ML-r2SCAN shifted to the HSE06 gap gives Ca4GeN4 (Pnma, no. 62) an onset of direct absorption at 10 per μm of 3.60 eV.

ML-r2SCAN predicts that Sc2ZnZr (P4/mmm, no. 123) has a wavelength (dip in reflectance) of 487 nm.